| compound | space group | system | theory | diffusion barrier [eV] |
|---|---|---|---|---|
| NaNi4O8 | R-3m | oxygen diffusion via vacancies, ion charge: -2, path: the easiest | ML-r2SCAN+U on a learned potential's paths | 1.6 |